Crystal  Symmetry  Case  Method  Remark  Result
melt-quenched amorphous Ge$_{0.67}$Al$_{0.19}$Ta$_{0.14}$O$_{1.388}$N$_{0.391}$  -  -  ML-r²SCAN  a learned potential made the glass  estimated gap with tail states 2.9 eV
orthorhombic ZnFe$_2$GeN$_4$  Pmn2$_1$  Ge$_\text{i}$ center  ML-HSE  further charges may be stable  (0/+) CTL above the VBM 2.3 eV
tetragonal LiGa$_2$AsSe$_2$  I-4m2  -  ML-r2SCAN+rVV10  -  lattice contribution to the thermal conductivity at 300 K (directional average, single isotope per element, r2SCAN + BTE) 19 W m-1 K-1
tetragonal AgAlSiS$_4$  I-4  -  ML-r2SCAN+rVV10  -  lattice contribution to the thermal conductivity at 300 K (directional average, single isotope per element, r2SCAN + BTE) 2.6 W m-1 K-1
monoclinic RbAsP$_2$O$_7$  C2  (331) facet  ML-r²SCAN  -  ionization energy 6.7 eV
TaAl$_3$ on top of CdS(0001)  -  -  ML-r2SCAN with HSE06 band edges  this method failed a lab check  electron barrier height -0.2 eV
orthorhombic Sr$_3$AlP$_3$  Cmce  Fe$_\text{Al}$ center  ML-r2SCAN+rVV10 with HSE06 band edges  further charges may be stable  (0/+) CTL above the VBM 0.4 eV
CuSn2Al3  Cc  (010) surface  ML-RPBE  -  *COOH adsorption energy ΔE from RPBE -0.8 eV
GeS2  Ibam  -  ML-r²SCAN  -  high-frequency dielectric constant ε$_∞$ (r2SCAN) 4.4
Y$_2$Sr$_2$O$_7$/4H-SiC gate stack  -  -  ML-r2SCAN with hybrid band edges  a learned potential made the glass; this method failed a lab check  conduction band offset (CBO, Y$_2$Sr$_2$O$_7$ relative to 4H-SiC) -0.2 eV
orthorhombic Sr$_3$GeTe$_2$S$_6$  Fmmm  -  ML-r²SCAN  -  formation enthalpy -1.3 eV atom⁻¹
rhombohedral Na$_2$Mg$_3$Cd$_{12}$Sn$_2$Se$_{18}$  R3m  -  ML-r2SCAN+rVV10  without LO-TO splitting  highest-frequency Γ mode without LO–TO splitting 277 cm-1
trigonal MgI$_2$(01-11) on top of cubic PbTe(111)  -  -  ML-r2SCAN+rVV10 with HSE06 band edges  -  valence band offset (MgI$_2$ relative to PbTe) -2.1 eV
cubic CaPdGe$_3$  Pm-3n  (321) facet  ML-RPBE  -  energy of nitrogen adsorption with the revised Perdew–Burke–Ernzerhof (RPBE) functional 0.4 eV
amorphous SiO$_2$/HfO$_2$ with a mixed-oxide dipole layer (75% Gd, 25% Mo)  -  -  ML-r²SCAN  a learned potential made the glass; this method failed a lab check; the HfO2 is largely crystalline  ΔV$_{th}$ -0.34 V
film of orthorhombic Zn$_2$SnO$_4$(010) [spinel (110)] on sulvanite-type Cu$_3$TaTe$_4$(100)  -  -  ML-r2SCAN+rVV10  this method failed a lab check  interfacial work of separation 1.0 J m-2
Sc3Pd5Pt5  C2/m  (100) surface  ML-RPBE  -  energy of oxygen adsorption with the revised Perdew–Burke–Ernzerhof (RPBE) functional 0.1 eV
tetragonal MnAu$_6$Sb  P4/mmm  -  ML-r²SCAN  -  formation enthalpy 0.0 eV atom⁻¹
InGa3O4  P63mc  -  ML-HSE06, on the structure from HSEsol  -  HSE06 electronic dielectric constant 4.6
triclinic K$_6$Ta$_5$WOCl$_2$F$_{32}$  P1  (011) facet  ML-r2SCAN+rVV10  -  specific surface energy 0.2 J m-2
Ti(0001)/LiAlO$_2$(100) (γ-LiAlO2 structure)  -  -  ML-r2SCAN+rVV10 with HSE06 band edges  -  electron barrier height 1.7 eV
monoclinic ZrMo$_2$O$_8$ (zirconium(IV) molybdate)  C2/m  Cl$_\text{O}$ center  ML-HSE  further charges may be stable  (-/0) CTL above the VBM 4.2 eV
cubic TiN(100)/δ-ZnCl$_2$(110) stack  -  -  ML-r2SCAN+rVV10 with HSE06 band edges  this method failed a lab check  electron barrier height 1.1 eV
cubic Ni$_{12}$Ag$_3$H$_{16}$S$_8$  F-43m  V$_\text{Ni}^{0}$ center, Ni-rich  ML-r²SCAN  -  defect formation energy 0.4 eV